{"compound": "GeTe2", "space_group": "P2_1/c", "method": "ML-DFT (r2SCAN)", "hole eff. mass [m_e]": 0.90}
{"compound": "Ag4MgMo2Te8O24", "space_group": "P1", "method": "ML-r2SCAN+U", "hole eff. mass [m_e]": 10.8}
{"compound": "AgAsSe3", "space_group": "Pbca", "method": "ML-r2SCAN+rVV10", "hole eff. mass [m_e]": 1.34}
{"compound": "ZnBe2Si3N6", "space_group": "Cm", "method": "ML-DFT (r2SCAN)", "hole eff. mass [m_e]": 1.46}
{"compound": "K4MgBr6", "space_group": "R-3c", "method": "ML-r2SCAN+rVV10", "hole eff. mass [m_e]": 6.4}
{"compound": "Zn3Si2SeS2O10", "space_group": "P1", "method": "ML-r2SCAN+rVV10", "hole eff. mass [m_e]": 6.2}
{"compound": "Li4Ca3O5", "space_group": "R-3m", "method": "ML-DFT (r2SCAN)", "hole eff. mass [m_e]": 1.92}
{"compound": "Cs2MoO3", "space_group": "P-3m1", "method": "ML-DFT (r2SCAN)", "hole eff. mass [m_e]": 5.2}
{"compound": "MoSe4Cl", "space_group": "P-1", "method": "ML-r2SCAN+rVV10", "hole eff. mass [m_e]": 1.86}
{"compound": "LiSmSe2", "space_group": "R-3m", "method": "ML-r2SCAN+rVV10", "hole eff. mass [m_e]": 0.81}
{"compound": "Lu2ZnO4", "space_group": "Pmc2_1", "method": "ML-DFT (r2SCAN)", "hole eff. mass [m_e]": 2.52}
{"compound": "K2SeBr4Cl2", "space_group": "P-3", "method": "ML-r2SCAN+rVV10", "hole eff. mass [m_e]": 1.69}
{"compound": "C16H16F3PO4", "space_group": "P-1", "method": "ML-r2SCAN+rVV10", "hole eff. mass [m_e]": 13.9}
{"compound": "K2CoMn3O8", "space_group": "C2/m", "method": "ML-r2SCAN+U", "hole eff. mass [m_e]": 3.7}
{"compound": "C15H14N2O5W", "space_group": "P2_1", "method": "ML-r2SCAN+rVV10", "hole eff. mass [m_e]": 9.7}
{"compound": "SbCl3Br2", "space_group": "I-4", "method": "ML-r2SCAN+rVV10", "hole eff. mass [m_e]": 7.2}
{"compound": "LiBaBiCl6", "space_group": "P312", "method": "ML-r2SCAN+rVV10", "hole eff. mass [m_e]": 6.6}
{"compound": "NiTeO4", "space_group": "P2/m", "method": "ML-r2SCAN+U", "hole eff. mass [m_e]": 3.23}
{"compound": "RbLiPuSe3", "space_group": "Cmcm", "method": "ML-r2SCAN+rVV10", "hole eff. mass [m_e]": 1.86}
{"compound": "Mg2CdBeTe4", "space_group": "Pmn2_1", "system": "carriers: holes", "method": "ML-HSE06 with spin-orbit coupling where it matters, averaged at 300 K, over all directions", "direction-averaged hole mass from HSE06 [m_e]": 0.68}
{"compound": "La2CuAlSe5", "space_group": "Cmc21", "method": "ML-DFT (r2SCAN)", "hole eff. mass [m_e]": 0.91}
{"compound": "Cs7KCr4Cl12F4", "space_group": "Cmmm", "method": "ML-r2SCAN+U+rVV10", "hole eff. mass [m_e]": 11.5}
{"compound": "NdCrTeS2", "space_group": "C2/m", "method": "ML-DFT (r2SCAN)", "hole eff. mass [m_e]": 0.48}
{"compound": "Cs2UOCl5", "space_group": "F23", "method": "ML-r2SCAN+U", "hole eff. mass [m_e]": 42}
{"compound": "Al2GeS", "space_group": "I-42d", "system": "carriers: holes", "method": "ML-HSE06 with spin-orbit coupling where it matters, averaged at 300 K", "direction-averaged hole mass from HSE06 [m_e]": 0.75}
{"compound": "Ca2As2O7", "space_group": "C2/m", "method": "ML-DFT (r2SCAN)", "hole eff. mass [m_e]": 3.6}
{"compound": "KHf2(AsO4)3", "space_group": "R-3c", "method": "ML-DFT (r2SCAN)", "hole eff. mass [m_e]": 3.3}
{"compound": "Li4CaSn2Ge2Te7", "space_group": "C2/m", "method": "ML-DFT (r2SCAN)", "hole eff. mass [m_e]": 0.307}
{"compound": "KPb2InBr6", "space_group": "R3", "method": "ML-r2SCAN+rVV10", "hole eff. mass [m_e]": 1.23}
{"compound": "Ca3V10O25", "space_group": "P1", "method": "ML-r2SCAN+U", "hole eff. mass [m_e]": 10.2}
{"compound": "Bi2Zr4O11", "space_group": "Cmce", "method": "ML-DFT (r2SCAN)", "hole eff. mass [m_e]": 3.23}
{"compound": "C8H14K2O12", "space_group": "P2_1/c", "method": "ML-r2SCAN+rVV10", "hole eff. mass [m_e]": 12.0}